formula  space group  method  remark  predicted band gap [eV]
MoONH  P3m1  ML-hybrid DFT (HSE06)  -  2.1
monoclinic MgCd(TaO2)4·2H2O  C2/c, No. 15  ML-hybrid DFT (HSE06)  -  4.3
triclinic Si2P2C2O13  P-1, No. 2  ML-DD-r²SCANH  -  10.6
triclinic Li10Ti4Te11  P-1, No. 2  ML-hybrid DFT (HSE06)  -  1.4
rhombohedral Sr7CdRh12O24Se2  R3m, No. 160  ML-hybrid DFT (HSE06)  -  2.5
orthorhombic ordered Cs0.75Rb0.25Cl  Cmmm, No. 65  ML-hybrid DFT (HSE06)  -  6.2
Ba2IrS  P21/m  ML-hybrid DFT (HSE06)  -  0.0
CsBeB3O6  Pna21  ML-hybrid DFT (HSE06)  -  7.0
trigonal NaLiCa2Al2F12  P321, No. 150  ML-hybrid DFT (HSE06)  -  9.8
tetragonal Ta2NbPd8  P4/mmm, No. 123  ML-hybrid DFT (HSE06)  -  0.0
rhombohedral SrMgPb2O6  R3, No. 146  ML-hybrid DFT (HSE06)  -  2.2
tetragonal Y12Mn5Cu18Te3S2  P4/mmm, No. 123  ML-hybrid DFT (HSE06)  -  0.0
Rb6La2DyIn3S12  P2  ML-hybrid DFT (HSE06)  4f levels left out  3.2
monoclinic C6H4Cl3Ta  P2_1, No. 4  ML-hybrid DFT (HSE06)  -  3.0
Ca2Al4ZnGa8O21  P-1  ML-DD-r²SCANH with spin-orbit coupling  -  6.3
rhombohedral trimagnesium dinitride  R-3c, No. 167  an ML model of an optimally tuned hybrid  -  2.9
NdSeIn5O10  P21/c  ML-hybrid DFT (HSE06)  4f levels left out  2.3
orthorhombic Zn2Al2O5  I2_12_12_1, No. 24  ML-hybrid DFT (HSE06)  -  4.4
tetragonal TaNd4O8F  P4mm, No. 99  ML-hybrid DFT (HSE06)  4f levels left out  4.9
monoclinic CdLa5Be4P8ON21  Cm, No. 8  ML-hybrid DFT (HSE06)  -  3.8
Ca2LuNb5P12O46  R3c  ML-hybrid DFT (HSE06)  -  4.4
orthorhombic LiTa2O6  Imma, No. 74  ML-hybrid DFT (HSE06)  -  0.0
K3NaO  Pm-3m  ML-hybrid DFT (HSE06)  -  0.0
hexagonal RbTl3F9  P6/mmm, No. 191  ML-hybrid DFT (HSE06)  -  0.0